Surrogate-model predictions

A nearest-neighbor pair of a fluorine interstitial and tin replacing an aluminum atom in θ-Al2O3 was studied in ML-estimated HSE06, where its pair binding energy at total charge -2 equals 0.07 eV.
The 0 state of diffusing Se interstitials in Hf0.5Zr0.5O2 in hafnia's polar orthorhombic form, with Hf and Zr in alternate (001) planes was studied in ML-predicted HSE06, where its migration barrier equals 0.91 eV.
Within ML-HSE06, the Lu_Zn substitutional defect directly beside substitutional Hf on the Zn site in sphalerite (ZnS) (remark: shallow levels aren't counted) is found to have a location of ε(+2/+1) above the valence band edge of 2.04 eV.
Within ML-estimated HSE06, an As atom occupying a La site next to Ta in place of one La atom in hexagonal La2O3 is found to have a binding energy (positive if they attract) (between neutral defects) of 2.25 eV.